Estimates, from a fitted model

For each compound: ML-estimated Debye temperature [K]; ML-estimated volume per atom [Å³/atom]; ML-estimated enthalpy of formation from the elements [eV/atom]; ML-estimated thermal conductivity [W/(m K)]
As1 Br1 Si1: 178 27.3 -0.50 4.2
Co1 O4 Ta1 (space group C2/m): 471 11.54 -2.31 4.5
SnAuCl: 139 25.0 -0.49 9
V1 W2: 369 15.23 -0.04 110
Ta2 Ti1 V1 (space group Im3̄m): 247 16.99 -0.04 21
Al1 Sb1 Sr1 (space group P6̄m2): 260 29.3 -0.68 2.9
Ti₀.₂₅Sn₀.₇₅B₁.₉₇: 573 11.34 -0.17 35
Ti₁.₅Zr₀.₅NiC: 502 12.94 -0.70 19
Dy1 Rh4 Sb12: 253 23.6 -0.45 3.3
Y₀.₀₁La₀.₉₉Os₄As₁₂: 359 18.27 -0.43 3.9
Ba1 Fe2 Ir2: 193 19.02 -0.13 8
Ba1 Gd1 Na1 O3: 344 16.44 -2.99 1.6
Ca1 Pt13: 243 16.02 -0.13 38
Ge1 S2 Ta1: 274 18.74 -0.94 17
Ge1 La3: 186 30.9 -0.56 7.2
Ir2 Pb1 Yb1: 177 18.48 -0.42 24